orthorhombic LaYO₃ (110) on top of rhombohedral Sb₂Te₃ (0001) by ML-r2SCAN+rVV10 with HSE06 band edges -> valence band discontinuity ΔE_v (positive if higher in LaYO₃) -1.44 eV
Fm-3m Na2S(111) on P42/mnm SnO2(100), fit 2 by ML-r2SCAN+rVV10 with HSE06 band edges -> valence band discontinuity ΔE_v (positive if higher in Na₂S) 2.77 eV